A fitted model's guesses for real and hypothetical materials (not simulated directly)

Q: What does ML-r2SCAN give for ZrPd6Cu [P4/mmm]?
A: The shear modulus μ is 55 GPa.